* RbNd2CuS4 (space group Cmcm): ML-r2SCAN+rVV10, without spin-orbit coupling, over all directions average electron effective mass 0.66 m0
* NdTe(100) with a Nb3Te(100) overlayer: ML-r2SCAN+rVV10 (remark: this method failed a lab check) W_sep 1.78 J/m^2
* trigonal Hf2N2S (space group P-3m1), F_S: ML-r2SCAN with HSE06 band edges (remark: further charges may be stable) trap level Et − Ev (1+/0) 1.76 eV
* Dy on an In2AsP(001) substrate: ML-DFT (r2SCAN) specific interface energy γi -3.56 J/m^2
* orthorhombic SrSO3(100) slab (space group Pnma), from the bulk band edges: ML-DFT (r2SCAN) ionization potential 6.11 eV
* melt-quenched amorphous indium-germanium-phosphorus (22 at.% In, 30 at.% Ge and 48 at.% P): ML-r2SCAN with HSE06's shift (remark: a learned potential made the glass; this method failed a lab check) predicted optical band gap (Tauc) 1.22 eV
* orthorhombic MgB2C (space group Cmmm), Mg–B antisite pair, charge: 0: ML-DFT (r2SCAN) antisite pair formation energy (nearby sites) 4.66 eV
* La6GeTe5 (space group P-3m1), (0001) surface: ML-RPBE DFT-RPBE adsorption energy E_ads of H -0.61 eV
* triclinic Ru8Hg3Ca3 (space group P-1): ML-DFT (r2SCAN) plasma frequency 2.81 eV
* rhombohedral Pt8LaSr3 (space group R3m): ML-DFT (r2SCAN) predicted VBM–CBM gap 0.00 eV
* Al(Au) alloy at 900 K: ML-DFT (r2SCAN) free energy change per solute atom on segregation from the bulk to grain boundaries -0.43 eV
* GaSbO4 (space group I-42m): ML-DFT (r2SCAN) (remark: without LO-TO splitting) maximum zone-center phonon frequency (no LO-TO splitting) 789 cm⁻¹